README: all listed values are machine-learned estimates of what the stated method would give and should not be cited as calculations or measurements. Some random noise has been added.

According to ML-estimated HSE06 hybrid DFT, the pair stabilization energy (energy saved by combining two neutral defects into a neutral complex) for a pair of adjacent defects in 1L-MoSe<sub>2</sub> comprising a single Mo adatom and one Cr atom adsorbed on the sheet equals about 1.4 eV.
ML-estimated r2SCAN meta-GGA puts the dopant segregation energy for NiSi<sub>2</sub> (fluorite type) on Ge (100) with a single Zn interstitial at the interface (remark: an idealized interface) at about -2.7 eV.
Applied to HfGe (FeB type) on Ge (110) with a single Te atom replacing Ge at the interface (remark: an idealized interface), ML-estimated r2SCAN meta-GGA gives the dopant segregation energy (best interface site relative to the semiconductor interior, negative if the interface is preferred) as -2.2 eV.
Density functional theory with ML-estimated HSE06 hybrid DFT puts the binding energy (positive if they attract) (between neutral defects) for the zinc–ruthenium complex (Zn_i–Ru_Ge) in zinc-blende Si0.5Ge0.5 (ordered mixed crystal) at about 2.24 eV.
As for the complex formed when one N atom in an interstitial position joins a vacancy decorated with two Mg on adjacent substitutional sites in germanium, the interstitial detachment energy (cost of moving the added interstitial far from the cluster, all species neutral) with ML-estimated HSE06 hybrid DFT comes out at 3.71 eV.
For the film-substrate work of separation (including relaxation, with the impurity remaining on the surface where it is more stable) for the Cu<sub>3</sub>Au (111)/TiSi<sub>2</sub> (111) (C49 structure) stack with 2/3 ML of N between the layers (remark: this method has passed no lab check, and failed one on pairs that react), the ML-estimated r²SCAN+rVV10 value is 1.5 J/m².
The pairing energy (neutral pair from neutral constituents, energy released on pairing) obtained with ML-estimated HSE06 hybrid DFT for Sr on Ge's site next to interstitial N in zinc-blende SiGe (F-43m, an ordered alloy) is 2.8 eV.
Q: What is the ML-estimated HSE06 hybrid DFT association energy for neutral defects (positive means attraction) for the Sc_{Zn}–Ta_{Zn} complex in ZnTe? A: about 0.5 eV.
Within ML-estimated HSE06 hybrid DFT, the total binding energy (neutral cluster relative to all its separate neutral parts, positive if bound) for a vacant site bordered by one Si and three Mg in substitutional positions in α-germanium comes to about 3.6 eV.
We report the ML-estimated r2SCAN meta-GGA interface segregation energy (referenced to the dopant inside the semiconductor, negative if the best interface site attracts it) for Zn occupying one Si site at the interface that Si (111) forms with NbPt<sub>2</sub> (remark: an idealized interface) as -1.35 eV.
Turning to an interface holding N at an areal density of 8.5 nm^-2 between Zn (0001) and NbB (111) (CrB type) (remark: this method has passed no lab check, and failed one on pairs that react), the ML-estimated r²SCAN+rVV10 relaxed separation energy per unit area amounts to about 0.9 J/m².
Going by ML-estimated HSE06 hybrid DFT, the association energy (neutral pair from neutral constituents, energy cost of separating the pair) for the N–Zr complex (N_i–Zr_i) in monoclinic ZrHfO4 (#7, an ordered alloy) should be 4.80 eV.
Estimated binding energy (positive if they attract) (between neutral defects) for Ga on Ge's site next to H on Si's site in zinc-blende SiGe (F-43m, an ordered alloy) (ML-estimated HSE06 hybrid DFT): 1.1 eV.
